Estimated by a model fitted to DFT

According to ML-predicted r2SCAN+rVV10, Fm-3m TaC(100) on Fm-3m K2O(111) (remark: this method failed a lab check: work of separation) has an interfacial work of separation of 0.47 J/m2.
According to ML-predicted r2SCAN+rVV10, Ni3S2(21-31) grown on La2O2Te(103) (remark: this method failed a lab check: work of separation) has an interfacial work of separation of 0.72 J/m2.
According to ML-predicted r2SCAN+rVV10, DyH2(111) grown on Mo2C(101) has an interfacial work of separation of 2.94 J/m2.
According to ML-predicted r2SCAN+rVV10, ScNi2(111) grown on tetragonal MoO2(101) has an interfacial work of separation of 3.57 J/m2.
According to ML-predicted r2SCAN+rVV10, WSi2(101) grown on BaZrN2(001) (remark: this method failed a lab check: work of separation) has an interfacial work of separation of 1.57 J/m2.
At the ML-predicted r2SCAN+rVV10 level, V3Sn(110) grown on HfH2(101) shows an interfacial work of separation of 3.45 J/m2.
According to ML-predicted r2SCAN+rVV10, Sb(0001) on BaO-ended BaTiO3(001) (cubic perovskite structure) (remark: this method failed a lab check: a work of adhesion's change between two substrates) has an interfacial work of separation of 0.38 J/m2.
At the ML-predicted r2SCAN+rVV10 level, ScB2(0001) grown on PtTe2(0001) shows an interfacial work of separation of 2.02 J/m2.